Output of a DFT surrogate (not simulated directly):

We ran ML-r2SCAN with HSE06 band edges on CuGa2 in contact with Si(100), with Li segregation (remark: this method failed a lab check) and found that its n-SBH is 0.43 eV.
We ran ML-r2SCAN with HSE06 band edges on Nb3Pt in contact with AlGaN2(0001) (remark: this method failed a lab check) and found that its n-SBH is 1.11 eV.
When V on 4H-SiC(0001) is calculated with ML-r2SCAN with HSE06 band edges (remark: this method failed a lab check), the n-SBH is 1.02 eV.
We ran ML-r2SCAN with HSE06 band edges on Zr2Rh in contact with β-Ga2O3(100) (remark: this method failed a lab check) and found that its n-SBH is 0.12 eV.
When Mo2B in contact with α-Ga2O3(0001) is calculated with ML-r2SCAN with HSE06 band edges (remark: this method failed a lab check), the n-SBH is 0.58 eV.
When ScGa2 in contact with β-Ga2O3(-201) is calculated with ML-r2SCAN with HSE06 band edges (remark: this method failed a lab check), the n-SBH is -0.25 eV.
We ran ML-r2SCAN with HSE06 band edges on AuCu in contact with H-terminated diamond(111) (remark: this method failed a lab check) and found that its n-SBH is 4.80 eV.
When Ni3Ga in contact with AlGaN2(000-1) is calculated with ML-r2SCAN with HSE06 band edges (remark: this method failed a lab check), the n-SBH is 2.35 eV.
We ran ML-r2SCAN with HSE06 band edges on NiP3 on GaN(000-1) (remark: this method failed a lab check) and found that its n-SBH is 0.51 eV.
When NiSi2 in contact with diamond(111) is calculated with ML-r2SCAN with HSE06 band edges (remark: this method failed a lab check), the n-SBH is 4.38 eV.
We ran ML-r2SCAN with HSE06 band edges on NiSb2 in contact with AlGaN2(10-10) (remark: this method failed a lab check) and found that its n-SBH is 1.90 eV.
When Pb in contact with ZnO(10-10) is calculated with ML-r2SCAN with HSE06 band edges (remark: this method failed a lab check), the n-SBH is -0.01 eV.